Output of a DFT surrogate for possibly hypothetical materials (not first-principles results)

crystal  method  remark  work of separation [J/m²]
HfRu(110) (Pm-3m) grown on Sr3Ti2O7(001) (I4/mmm)  ML-r²SCAN+rVV10  this method failed a lab check  1.5
LuMg(100) (Pm-3m) grown on Ba2HfS4(001) (I4/mmm)  ML-r²SCAN+rVV10  this method failed a lab check  1.3
Pt2Si(112) (I4/mmm) grown on Cu15Si4(110) (I-43d)  ML-r²SCAN+rVV10  this method failed a lab check  3.0
P-1 Mg2V2O7(001) on Pm-3m YMg(100)  ML-r²SCAN+rVV10  this method failed a lab check  3.2
RbHoS2(10-14) (R-3m) grown on CdZnTe2(100) (P-4m2) [zincblende (110)]  ML-r²SCAN+rVV10  this method failed a lab check  0.4
Sr2ZnN2(110) (I4/mmm) grown on ScSb(100) (Fm-3m)  ML-r²SCAN+rVV10  this method failed a lab check  1.0
Sn(100) (I41/amd) grown on LaAsTe(001) (Pnma)  ML-r²SCAN+rVV10  this method failed a lab check  0.8
Pnma PrScO3(100) on P-3m1 BaMg2P2(10-11)  ML-r²SCAN+rVV10  this method failed a lab check  0.9
V3Si(100) (Pm-3n) grown on Sc2O2S(0001) (P63/mmc)  ML-r²SCAN+rVV10  this method failed a lab check  1.9
Nb3Ge(100) (Pm-3n) grown on Ta2O5(110) (C2/c)  ML-r²SCAN+rVV10  this method failed a lab check  2.3
Pm-3m BaNbO3(100) on Pmmn Cu3Al(001)  ML-r²SCAN+rVV10  this method failed a lab check  1.7
ThGe(100) (Fm-3m) grown on La2O2Te(101) (I4/mmm), coincidence cell 4  ML-r²SCAN+rVV10  this method failed a lab check  0.8
Fd-3m ZnAl2S4(110) on I-42m Cu2CdGeTe4(001)  ML-r²SCAN+rVV10  this method failed a lab check  0.3
MgCl2(0001) (P-3m1) grown on TiAlN2(001) (P4/mmm) [rock salt (100)]  ML-r²SCAN+rVV10  this method failed a lab check  0.4
Na(110) (Im-3m) grown on CdF2(110) (Fm-3m), coincidence cell 3  ML-r²SCAN+rVV10  this method failed a lab check  1.7
SrMg2As2(10-11) (P-3m1) grown on SrF2(111) (Fm-3m)  ML-r²SCAN+rVV10  this method failed a lab check  0.6
SrCN2(01-12) (R-3m) grown on BaSnO3(110) (Pm-3m)  ML-r²SCAN+rVV10  this method failed a lab check  1.2
Ni3Sn4(001) (C2/m) grown on YbHg(100) (Pm-3m)  ML-r²SCAN+rVV10  this method failed a lab check  2.2
Zr5Al3C(10-10) (P63/mcm) grown on AgGaSe2(101) (I-42d)  ML-r²SCAN+rVV10  this method failed a lab check  2.0
I-42d MgSiAs2(110) on Pmn21 Ag3PSe4(010)  ML-r²SCAN+rVV10  this method failed a lab check  0.7
R32 Ni3Se2(10-11) on P4132 Mo3Al2C(100)  ML-r²SCAN+rVV10  this method failed a lab check  2.5
Au(111) (Fm-3m) grown on Nb2C(011) (Pnma)  ML-r²SCAN+rVV10  this method failed a lab check  3.3
Mo2C(101) (Pbcn) grown on Ba3TiS5(001) (I4/mcm)  ML-r²SCAN+rVV10  this method failed a lab check  1.5
Fm-3m BaO(100) on Pca21 ZrO2(100)  ML-r²SCAN+rVV10  this method failed a lab check  1.4
AuSn4(010) (Ccce) grown on Bi2Te2S(0001) (R-3m)  ML-r²SCAN+rVV10  this method failed a lab check  0.4
Ca2PI(0001) (R-3m) grown on La2O2Te(103) (I4/mmm)  ML-r²SCAN+rVV10  this method failed a lab check  0.3
Fm-3m SrF2(110) on Pm-3m YPt3(110)  ML-r²SCAN+rVV10  this method failed a lab check  1.4
OsSb2(110) (Pnnm) grown on FeNi3(110) (Pm-3m)  ML-r²SCAN+rVV10  this method failed a lab check  2.9
SrPd5(0001) (P6/mmm) grown on InVO4(112) (Cmcm)  ML-r²SCAN+rVV10  this method failed a lab check  1.5
ScSe(100) (Fm-3m) grown on SnO2(100) (P42/mnm)  ML-r²SCAN+rVV10  this method failed a lab check  2.5
Cd(0001) (P63/mmc) grown on Nb2AlC(0001) (P63/mmc)  ML-r²SCAN+rVV10  this method failed a lab check  3.0
AgAlS2(101) (I-42d) grown on NiTiO3(0001) (R-3)  ML-r²SCAN+rVV10  this method failed a lab check  1.2